Surrogate-model predictions

We ran ML-estimated r²SCAN+rVV10 on P4/nmm InBi(102) on Pbca HfO2(011) (remark: this method failed a lab check: work of separation) and found that its W_sep is 0.7 J/m^2.
When the P4₂/mnm IrO₂(100)/P3̄m1 Hf₂N₂S(0001) interface is calculated with ML-estimated r²SCAN+rVV10 (remark: this method failed a lab check: work of separation), the W_sep is 2.62 J/m^2.
We ran ML-estimated r²SCAN+rVV10 on the P6₃/mmc Ti₃AlC₂(0001)/Fd3̄m LuRh₂(100) interface and found that its W_sep is 4.27 J/m^2.
When the I4/m Ta₄N₅(100)/P4/mmm BaNb₇O₉(001) interface is calculated with ML-estimated r²SCAN+rVV10, the W_sep is 1.72 J/m^2.
We ran ML-estimated r²SCAN+rVV10 on the Cmc2₁ Si₂N₂O(010)/R3̄m KErTe₂(101̄4) interface and found that its W_sep is 1.56 J/m^2.
We ran ML-estimated r²SCAN+rVV10 on the Fm3̄m Au(111)/Fm3̄m ZrC(100) interface and found that its W_sep is 2.06 J/m^2.
We ran ML-estimated r²SCAN+rVV10 on Pb(111)/BaO-ended cubic perovskite-structured BaTiO₃(001) (remark: this method failed a lab check: a work of adhesion's change between two substrates) and found that its W_sep is 0.42 J/m^2.
We ran ML-estimated r²SCAN+rVV10 on the Fm3̄m NiSi₂(111)/Pbam Ca₂SnO₄(111) interface (remark: this method failed a lab check: work of separation) and found that its W_sep is 1.64 J/m^2.
When Pnma TiB(001) on Fm-3m MgSe(100) is calculated with ML-estimated r²SCAN+rVV10 (remark: this method failed a lab check: work of separation), the W_sep is 1.44 J/m^2.
We ran ML-estimated r²SCAN+rVV10 on the F4̄3m BP(110)/P4₂/m PdS(101) interface and found that its W_sep is 1.5 J/m^2.
We ran ML-estimated r²SCAN+rVV10 on the P6₃/mmc Nd(0001)/Fd3̄m LuIr₂(100) interface and found that its W_sep is 3.43 J/m^2.
When P213 RhSi(100) on Fm-3m TaC(100) is calculated with ML-estimated r²SCAN+rVV10, the W_sep is 2.78 J/m^2.
When R-3c AlF3(10-11) on I4/mmm Sr4As2O(101) is calculated with ML-estimated r²SCAN+rVV10, the W_sep is 1.38 J/m^2.
When the I4/mcm Nb₅Ge₃(110)/C2/c LaNbO₄(010) interface is calculated with ML-estimated r²SCAN+rVV10 (remark: this method failed a lab check: work of separation), the W_sep is 1.42 J/m^2.
When the I4₁/amd WB(001)/P6₃/mmc Zn(0001) interface is calculated with ML-estimated r²SCAN+rVV10, the W_sep is 2.41 J/m^2.
We ran ML-estimated r²SCAN+rVV10 on the Fd3̄m LaMg₂(111)/Fm3̄m Mg₂Si(110) interface (remark: this method failed a lab check: work of separation) and found that its W_sep is 1.64 J/m^2.
When the I4/m Ti₄O₅(100)/P4₂/ncm AuBr(001) interface is calculated with ML-estimated r²SCAN+rVV10 (remark: this method failed a lab check: work of separation), the W_sep is 1.58 J/m^2.
We ran ML-estimated r²SCAN+rVV10 on the Fm3̄m Ni(110)/C2/m Ni₃Sn₄(201̄) interface and found that its W_sep is 3.21 J/m^2.
We ran ML-estimated r²SCAN+rVV10 on the Im3̄m Cr(100)/P6₃mc MoN(101̄0) interface and found that its W_sep is 3.72 J/m^2.
We ran ML-estimated r²SCAN+rVV10 on the I4/mmm MoSi₂(001)/P6/mmm TaB₂(101̄1) interface and found that its W_sep is 2.63 J/m^2.
We ran ML-estimated r²SCAN+rVV10 on the P6₃/mmc Ti₃AlC₂(0001)/Pm3̄m NbRh₃(100) interface and found that its W_sep is 5.59 J/m^2.
We ran ML-estimated r²SCAN+rVV10 on the P6/mmm YB₂(101̄1)/Fm3̄m Cu(100) interface and found that its W_sep is 2.72 J/m^2.
When P63mc BeO(10-10) on C2/c SrAl4O7(100) is calculated with ML-estimated r²SCAN+rVV10, the W_sep is 0.97 J/m^2.
We ran ML-estimated r²SCAN+rVV10 on the Pm3̄m PrMg(100)/Pm3̄m NiAl(110) interface and found that its W_sep is 2.38 J/m^2.